## Ba₃Ag₃Sr₈ (Immm, #71)
ML-r²SCAN results
RMS Fermi velocity: 2.60 ×10⁵ m/s

## Ru(0001)–N-terminated Ta₂N(0001) (ε-Fe2N structure) interface
ML-r2SCAN+rVV10 results
remark: this method failed a lab check
wetting angle θ: 93 deg